Rough figures, taken from calculations and perturbed at random.

Entry for Al- or Ga-site Mn at the Al0.25Ga0.75N-on-GaN(0001) interface (at a coverage of 2.85 × 10¹⁴ atoms cm⁻²): approximate r2SCAN ΔE (substituting for Al in bulk Al0.25Ga0.75N, relative to the main interface site) = 0.05 eV.
Using approximate r2SCAN, we find that the ΔE (substituting for N in bulk Al0.25Ga0.75N, relative to the main interface site) for Al0.25Ga0.75N on (0001) GaN with Se substitution for N at the interface (at a coverage of 2.85 × 10¹⁴ atoms cm⁻²) is 0.13 eV.
Applied to Al- or Ga-site Fe at the AlAs-on-GaAs(001) interface (at a coverage of 1.56 × 10¹⁴ atoms cm⁻²), approximate r2SCAN gives the E(Ga site, 8th atomic layer of GaAs) − E(main interface site) as 0.0 eV.
For the ΔE (interstitial in GaN interior minus main interface site) for the copper interstitial at the interface between AlN and the GaN(0001) substrate (at a coverage of 2.85 × 10¹⁴ atoms cm⁻²), the approximate HSE06 value is -0.2 eV.
For the GaAs/Ge(001) heterojunction with Sb replacing an interfacial Ge atom (at a coverage of 1.55 × 10¹⁴ atoms cm⁻²), the approximate r2SCAN E_rel (substitutional, Ge atomic layer 2, main interface site = 0) is about 0.0 eV.
Going by approximate r2SCAN, the substitutional impurity energy in the third atomic plane of silicon, referenced to the principal interface site for Bi in place of Ge or Si at the interface of Ge on Si(001) (1.69×10¹⁴ per cm²) should be about -0.03 eV.
According to approximate HSE06, the E_rel (substitutional, Si atomic layer 2, main interface site = 0) for C substituting for Ge or Si at the Si0.75Ge0.25/Si(110) heterointerface (at a coverage of 1.19 × 10¹⁴ atoms cm⁻²) (remark: the alloy is an ordered stand-in) equals about 0.0 eV.
With the approximate r2SCAN functional, the relative energy E_rel on an interior Si lattice site (main interface site taken as zero) for Bi substituting for Ge or Si at the Si0.75Ge0.25/Si(001) heterointerface (at a coverage of 1.69 × 10¹⁴ atoms cm⁻²) (remark: the alloy is an ordered stand-in) works out to about 0.05 eV.
The value we adopt for the approximate r2SCAN ΔE vs. main interface site (Si site, Si0.75Ge0.25 atomic layer 1) of Pb in place of Ge or Si at the interface of Si0.75Ge0.25 on Si(110) (1.19×10¹⁴ per cm²) (remark: the alloy is an ordered stand-in) is about 0.0 eV.
When an interstitial Br atom at the Si0.75Ge0.25-on-Si(110) interface (at a coverage of 1.19 × 10¹⁴ atoms cm⁻²) (remark: another sort of site lies lower; the alloy is an ordered stand-in) is treated with approximate HSE06, the E(interstitial at interface) − E(main interface site) is -0.03 eV.
Note that the approximate HSE06 ΔE vs. main interface site (Si site, atomic layer 1 of Si) for Sn substituting for Ge or Si at the Si0.5Ge0.5/Si(001) heterointerface (at a coverage of 1.69 × 10¹⁴ atoms cm⁻²) (remark: the alloy is an ordered stand-in) is -0.03 eV.
[approximate r2SCAN] The ΔE vs. main interface site (Ga site, GaN atomic layer 1) for Al- or Ga-site In at the AlN-on-GaN(0001) interface (at a coverage of 2.85 × 10¹⁴ atoms cm⁻²) is 0.1 eV.
For substitutional Ge on the Al, Ga or In site at the In0.5Al0.5As/In0.5Ga0.5As(001) heterointerface (at a coverage of 1.44 × 10¹⁴ atoms cm⁻²), approximate r2SCAN gives the E(In site, 8th atomic layer of In0.5Ga0.5As) − E(main interface site) as 0.0 eV.
The approximate HSE06 E_rel (substitutional, Si atomic layer 2, main interface site = 0) for P in place of Ge or Si at the interface of Si0.5Ge0.5 on Si(111) (1.95×10¹⁴ per cm²) (remark: the alloy is an ordered stand-in) is 0.03 eV.
In this work, the ΔE vs. main interface site (Si site, atomic layer 1 of Si) for S substituting for Ge or Si at the Si0.5Ge0.5/Si(110) heterointerface (at a coverage of 1.19 × 10¹⁴ atoms cm⁻²) (remark: the alloy is an ordered stand-in) at the approximate r2SCAN level is about 0.1 eV.
